Surrogate-model predictions

ML-HSE06 gives a Te–Ti defect pair (Te(O)–Ti(Ge)) in alpha-quartz GeO2 (space group No. 152) an association energy (neutral defects, energy cost of separating the pair) of 0.21 eV.
ML-predicted HSE06 predicts that a Mo–O defect pair (Mo(B)–O(i)) in hexagonal BN has an association energy (EF at midgap, energy cost of separating the pair) of 2.94 eV.
ML-HSE06 gives a Sb–H defect pair (Sb(Zn)–H(i)) in wurtzite ZnO an association energy (EF at midgap, energy cost of separating the pair) of -0.98 eV.
surrogate HSE06 gives a Sc–Se defect pair (Sc(Si)–Se(Si)) in 4H-SiC an association energy (Sc(Si)¹⁻ + Se(Si)¹⁺ ⇌ (Sc(Si)–Se(Si))⁰, energy cost of separating the pair) of 0.7 eV.
ML-predicted HSE06 predicts that a B–Fe defect pair (B(Al)–Fe(i)) in cubic AlAs has an association energy (B(Al)⁰ + Fe(i)¹⁺ ⇌ (B(Al)–Fe(i))¹⁺, energy cost of separating the pair) of 0.22 eV.
estimated HSE06 gives a vacancy of Ga next to interstitial N in wurtzite GaN (space group P63mc) an association energy (V(Ga)²⁻ + N(i)⁰ ⇌ (V(Ga)–N(i))²⁻, energy cost of separating the pair) of 3.19 eV.
ML-HSE06 gives interstitial Cl next to interstitial O in wurtzite AlN (space group P63mc) an association energy (neutral defects, energy cost of separating the pair) of 1.23 eV.
ML-predicted HSE06 predicts that a Sn–Cu defect pair (Sn(Ca)–Cu(i)) in fluorite CaF2 has an association energy (neutral defects, energy cost of separating the pair) of 1.19 eV.
estimated HSE06 gives Mg on Ga's site next to Si on In's site in InGaZnO4 (space group P2/m) (an ordered alloy) an association energy (EF at the VBM, energy cost of separating the pair) of 0.32 eV.
estimated HSE06 gives a Ti–N defect pair (Ti(Sn)–N(i)) in cassiterite (SnO2) an association energy (EF at the VBM, energy cost of separating the pair) of 0.58 eV.
ML-predicted HSE06 predicts that an As–Ge defect pair (As(Si)–Ge(Si)) in diamond cubic Si (space group No. 227) has an association energy (As(Si)¹⁺ + Ge(Si)⁰ ⇌ (As(Si)–Ge(Si))¹⁺, energy cost of separating the pair) of -0.01 eV.
ML-predicted HSE06 gives a B–Ca defect pair (B(Hf)–Ca(Hf)) in monoclinic HfO2 an association energy (B(Hf)¹⁺ + Ca(Hf)⁰ ⇌ (B(Hf)–Ca(Hf))¹⁺, energy cost of separating the pair) of 1.62 eV.
estimated HSE06 gives a Fe–Na defect pair (Fe(Sr)–Na(Sr)) in tetragonal TiSrO3 an association energy (Fe(Sr)¹⁻ + Na(Sr)¹⁻ ⇌ (Fe(Sr)–Na(Sr))²⁻, energy cost of separating the pair) of -0.18 eV.
estimated HSE06 gives a La–Si defect pair (La(Si)–Si(N)) in β-Si3N4 an association energy (EF at the CBM, energy cost of separating the pair) of -0.54 eV.
ML-estimated HSE06 gives a Sb–Sc defect pair (Sb(Ga)–Sc(Ga)) in zinc-blende GaP (space group No. 216) an association energy (Sb(Ga)⁰ + Sc(Ga)⁰ ⇌ (Sb(Ga)–Sc(Ga))⁰, energy cost of separating the pair) of 0.14 eV.
ML-predicted HSE06 gives a Fe interstitial paired with a vanadium interstitial in Ge-I an association energy (Fe(i)⁰ + vanadium(i)¹⁺ ⇌ (Fe(i)–vanadium(i))¹⁺, energy cost of separating the pair) of 0.61 eV.
ML-estimated HSE06 predicts that a F–vacancy defect pair (F(Se)–V(Zn)) in zinc-blende ZnSe (space group No. 216) has an association energy (neutral defects, energy cost of separating the pair) of 3.02 eV.
ML-HSE06 gives a Cd–Na defect pair (Cd(Ga)–Na(Ga)) in β-Ga2O3 an association energy (neutral defects, energy cost of separating the pair) of 0.68 eV.
ML-predicted HSE06 predicts that an Ag–W defect pair (Ag(In)–W(In)) in bixbyite In2O3 has an association energy (neutral defects, energy cost of separating the pair) of 5.05 eV.
ML-HSE06 predicts that a Ga–Mg defect pair (Ga(P)–Mg(In)) in zinc-blende InP has an association energy (Ga(P)²⁺ + Mg(In)¹⁻ ⇌ (Ga(P)–Mg(In))¹⁺, energy cost of separating the pair) of 1.07 eV.
surrogate HSE06 gives an Ag–O defect pair (Ag(Zn)–O(S)) in zinc-blende ZnS an association energy (neutral defects, energy cost of separating the pair) of 0.57 eV.
ML-predicted HSE06 gives a Cl–O defect pair (Cl(Te)–O(Te)) in ZnTe (space group No. 216) an association energy (EF at midgap, energy cost of separating the pair) of 0.3 eV.
surrogate HSE06 predicts that a Li–Si defect pair (Li(Al)–Si(Al)) in corundum (Al2O3) has an association energy (EF at the CBM, energy cost of separating the pair) of -0.91 eV.
ML-predicted HSE06 gives a Se–Sr defect pair (Se(As)–Sr(B)) in cubic BAs an association energy (neutral defects, energy cost of separating the pair) of 2.23 eV.